| compound | method | remark | electron Schottky barrier [eV] |
|---|---|---|---|
| monolayer GaSe on Ta(111) | ML-r²SCAN+rVV10 with HSE06 band edges | this method failed a lab check | 1.78 |
| MoSSe monolayer (Se side down)/Ir(111) interface | ML-r²SCAN+rVV10 with HSE06 band edges | this method failed a lab check | 1.02 |